Surrogate-model predictions

{"compound": "monoclinic HfO2", "system": "vanadium at an interstitial site adjacent to carbon at an interstitial site", "method": "ML-predicted HSE06", "pairing energy for (C_i–vanadium_i)^+3 formed from C_i^+1 + vanadium_i^+2 (positive = bound) [eV]": 0.44}